Machine-learning estimates, not calculations

Crystal & Method & Remark & Work of separation [J/m^2] \\
\hline
film of cubic Ir(100) on hexagonal GaN(10-10) & ML-predicted r2SCAN+rVV10 & this method failed a lab check: work of separation & 3.07 \\
film of trigonal PtSe$_{2}$(0001) on orthorhombic Ir$_{2}$Si(001) & ML-predicted r2SCAN+rVV10 & - & 1.25 \\
film of B2 NdHg(100) on tetragonal Ti$_{5}$Se$_{4}$(110) & ML-predicted r2SCAN+rVV10 & - & 1.7 \\
film of orthorhombic Rh$_{2}$O$_{3}$(100) on orthorhombic CdP$_{2}$(100) & ML-predicted r2SCAN+rVV10 & - & 1.82 \\